## Hf8Zr5In2PdRh6 (I422, No. 97)
ML-r2SCAN meta-GGA results
bulk modulus: 146 GPa

## La2AuGa (P4/mmm, No. 123)
ML-r2SCAN meta-GGA results
bulk modulus: 62 GPa

## Hf4ThMn2Ag3Au2 (R3, No. 146)
ML-r2SCAN meta-GGA results
bulk modulus: 117 GPa

## Ag3Mg2P5O16 (Pbcn, No. 60)
ML-r2SCAN meta-GGA results
bulk modulus: 72 GPa

## NbMnNi24 (C2/m, No. 12)
ML-r2SCAN meta-GGA results
bulk modulus: 213 GPa

## Rb2GeO3 (Cmce, No. 64)
ML-r2SCAN meta-GGA results
bulk modulus: 37 GPa

## Tb3ZnCd3Ga2 (P4/nmm, No. 129)
ML-r2SCAN meta-GGA results
bulk modulus: 71 GPa

## VAg3Te2 (P4/nmm, No. 129)
ML-r2SCAN meta-GGA results
bulk modulus: 52 GPa

## CrSbO3 (P21/m, No. 11)
ML-r2SCAN+rVV10 results
bulk modulus: 59 GPa

## Ac(HF)(ScF4)2F (P21/m, No. 11)
ML-r2SCAN meta-GGA results
bulk modulus: 71 GPa

## Y2IrSb (Amm2, No. 38)
ML-r2SCAN meta-GGA results
bulk modulus: 91 GPa

## Lu6TlTe9AuS (P-1)
ML-r2SCAN+rVV10 results
bulk modulus: 37 GPa

## Zn3SrF8 (Cm, No. 8)
ML-r2SCAN+U results
bulk modulus: 67 GPa

## Ga2Si3Ge3Pt8 (I4/mmm, No. 139)
ML-r2SCAN meta-GGA results
bulk modulus: 160 GPa

## CoMn6ZnSn5 (P-6m2, No. 187)
ML-r2SCAN meta-GGA results
bulk modulus: 69 GPa

## Sr2Mg4AlGa5Co2 (R-3m)
ML-r2SCAN meta-GGA results
bulk modulus: 57 GPa

## Ta9Te3I14Br7 (P3m1, No. 156)
ML-r2SCAN+rVV10 results
bulk modulus: 23 GPa

## Ca2CoGaN (P4/mmm, No. 123)
ML-r2SCAN meta-GGA results
bulk modulus: 67 GPa

## Ga3PtO (Pm-3m, No. 221)
ML-r2SCAN meta-GGA results
bulk modulus: 137 GPa

## CaYAuSe3 (P21/m, No. 11)
ML-r2SCAN meta-GGA results
bulk modulus: 48 GPa

## Y2V2O7 (P2/m, No. 10)
ML-r2SCAN+U results
bulk modulus: 144 GPa

## Mo3AlGe2Si3 (C2, No. 5)
ML-r2SCAN meta-GGA results
bulk modulus: 199 GPa

## Zr5TiGa3 (P63/mcm, No. 193)
ML-r2SCAN meta-GGA results
bulk modulus: 111 GPa

## Ca2NiIrSr (Imm2, No. 44)
ML-r2SCAN meta-GGA results
bulk modulus: 47 GPa